Values estimated by a neural network (not calculations).

ML-r2SCAN meta-GGA run on Ba2Co3Sb2O2 (space group I4/mmm), neutral O vacancy, O-rich finished: formation energy = 4.32 eV
ML-r2SCAN meta-GGA run on Tm2TcCd2 (space group I4/mmm), neutral Tm vacancy defect, Tm-rich finished: formation energy = 3.03 eV
ML-r2SCAN meta-GGA run on SnRh6Zn5 (space group Cmmm), neutral Sn vacancy defect, Sn-rich finished: formation energy = 3.72 eV
ML-r2SCAN meta-GGA run on CuSiAsSe (space group R3m), neutral Se vacancy, Se-rich finished: formation energy = 2.12 eV
ML-r2SCAN meta-GGA run on Sc6Te4B9 (space group P3m1), neutral Te vacancy defect, Te-rich finished: formation energy = 2.31 eV
ML-r2SCAN meta-GGA run on Hf2VC (space group P6_3/mmc), neutral vanadium vacancy defect, V-rich finished: formation energy = 2.02 eV
ML-r2SCAN meta-GGA run on Hg2ZnO2 (space group C2), neutral O vacancy, O-rich finished: formation energy = 1.99 eV
ML-r2SCAN meta-GGA run on strontium aluminum tantalate (space group R3), neutral O vacancy defect, O-rich finished: formation energy = 6.90 eV
ML-r2SCAN meta-GGA run on Sc4SnGeC (space group Cmcm), neutral Sc vacancy defect, Sc-rich finished: formation energy = 3.04 eV
ML-r2SCAN meta-GGA run on Bi2Sr4O9 (space group P-3c1), neutral Sr vacancy defect, Sr-rich finished: formation energy = 9.23 eV
ML-r2SCAN meta-GGA run on TiCu2 (space group P6/mmm), neutral Cu vacancy defect, Cu-rich finished: formation energy = 1.43 eV
ML-HSE06 hybrid DFT run on andalusite (Al2SiO5), neutral O vacancy defect, O-rich finished: formation energy = 5.92 eV
ML-r2SCAN+rVV10 run on Cs12Ag5InCuV5Te24 (space group P1), neutral Ag vacancy, Ag-rich finished: formation energy = 0.96 eV
ML-r2SCAN+rVV10 run on YMnInS3 (space group Cmcm), neutral Mn vacancy defect, Mn-rich finished: formation energy = 2.31 eV
ML-r2SCAN meta-GGA run on YTi2N2 (space group R-3m), neutral N vacancy defect, N-rich finished: formation energy = 4.37 eV
ML-r2SCAN+U run on Sr2HfTiO6 (space group Pc), neutral Hf vacancy, Hf-rich finished: formation energy = 15.40 eV